# Machine-learning estimates for materials that may not exist

Formula	Symmetry	Method	Remark	Maximum zone-center phonon frequency (no LO-TO splitting) [cm-1]
Mg3WO6	R3	ML-DFT-r2SCAN	without LO-TO splitting	823